{"compound": "Cr2V3La3O16", "space_group": "Pmc2_1", "method": "ML-r²SCAN+U+rVV10", "shear modulus [GPa]": 50}
{"compound": "non-crystalline lanthanum-nitrogen (84 at.% La and 16 at.% N, 2.564 g/cc)", "method": "ML-r²SCAN+rVV10", "remark": "a learned potential made the glass", "Young's modulus [GPa]": 49.4}
{"compound": "Zn29NiSe24S6", "space_group": "C2", "method": "ML-HSEsol", "formation energy [eV/atom]": -0.84}
{"compound": "non-crystalline tantalum-arsenic-selenium (24 at.% Ta, 41 at.% As and 35 at.% Se)", "method": "ML-r2SCAN", "remark": "a learned potential made the glass", "static dielectric constant": 16.4}